Rough figures, taken from calculations and perturbed at random

[approximate HSE] hexagonal lanthana, aluminum replacing lanthanum paired with germanium replacing lanthanum: binding energy (positive if they attract) (Al_La(0) + Ge_La(-3) → Al_La–Ge_La(-3)) = 0.81 eV
[approximate HSE] diamond cubic silicon, substitutional tin atom paired with interstitial cobalt: binding energy (positive if they attract) (Sn_Si(0) + Co_i(+1) → Sn_Si–Co_i(+1)) = -0.33 eV